Estimates, from a fitted model

Columns: ML-estimated fundamental gap [eV]; ML-estimated point of fusion [K]
Cd0.97Mn0.03Te, 1.60 1246
BaCeI3.88F0.12, 2.35 1061
Al2Se0.2S2.8, 3.77 1360
Co2Ba2O7, 0.99 1321
K3AsMo3O13, 3.40 954
NiK2Se2, 1.37 1062
Ba3Bi2FeIr0.9O8.1, 0.98 1505
Sr3As2Cl12, 4.15 645
Al0.9In0.1N, 4.96 2378
BaGa2SnS6, 2.88 1281
Li0.97Na0.03NbO3, 3.87 1490
Ag0.94Cs0.06Cl, 3.22 683
PdSb2O6, 1.55 1547
BiAsSe [P2_1/c], 0.35 807
Ca4GeAs4 [P-43n], 1.07 1594
Pb3MgSb2O9, 3.30 1386
FeAgSe1.9S0.1, 0.37 998
Zn0.8Ga0.2O, 3.37 2073
As0.9541Bi0.0609Se2, 1.56 661
Cd2TiSe2S2, 1.31 1127
KFe2MoF6, 3.25 1146
Zn2Cd3Bi6Te14, 0.48 882
Zr2N2O, 2.89 2609
Cd0.3Zn0.45In2.1Ag0.2Te4, 0.97 1020